Estimates, from a fitted model

# ML-estimated thermal conductivity [W/(cm K)]; ML-estimated bulk modulus [GPa]
Tm2Al4Ge2S13: 0.0121 43.6
BiAgRb2Br6: 0.00366 23.4
InSe0.05Te0.95 (#225): 0.185 39.0
Ca0.24Na0.76Rh2As2: 0.105 82
CoHfAs: 0.063 176
Zn0.83Mg0.17Se: 0.0435 62
Cu3NbS3.69Se0.31: 0.0316 44.2
Ba2SrSb2 (#164): 0.0138 26.3